According to ML-DFT-r2SCAN, Ir₃TaY₂ in P6₃/mmc has an interband contribution to ε_2 at 1.25 eV of 25.5.
According to ML-DFT-r2SCAN, Pd₂Mg₄La in Cmmm has an interband contribution to ε_2 at 1.25 eV of 23.7.
At the ML-DFT-r2SCAN level, Au₃Ni₄MgCa₂ in P4̄m2 shows an interband contribution to ε_2 at 1.25 eV of 26.9.
According to ML-DFT-r2SCAN, Ga₃Hf₆Ba₄C₉ in P3̄1m has an interband contribution to ε_2 at 1.25 eV of 12.6.
At the ML-DFT-r2SCAN level, CuCr₃Ta₂ in P6₃/mmc shows an interband contribution to ε_2 at 1.25 eV of 42.5.
According to ML-DFT-r2SCAN, In₇Ca₂BaB₂ in R3̄m has an interband contribution to ε_2 at 1.25 eV of 33.5.
According to ML-DFT-r2SCAN, Ta5Sb10Pd14Pt21 in P3 has an interband contribution to ε_2 at 1.25 eV of 34.8.
According to ML-DFT-r2SCAN, Ga₃SnGeSb₃Pt₂₄ in Cm has an interband contribution to ε_2 at 1.25 eV of 35.2.
At the ML-DFT-r2SCAN level, ordered Ta₀.₂₅Nb₀.₇₅Mo₄W in Cmmm shows an interband contribution to ε_2 at 1.25 eV of 30.4.
According to ML-DFT-r2SCAN, Ga₅Mn₂La₄ in P2/m has an interband contribution to ε_2 at 1.25 eV of 31.9.
At the ML-DFT-r2SCAN level, Ti₂CaSi₃ in P6/mmm shows an interband contribution to ε_2 at 1.25 eV of 24.2.
At the ML-DFT-r2SCAN level, ZnAu₄Cu₂ in I4/mmm shows an interband contribution to ε_2 at 1.25 eV of 25.1.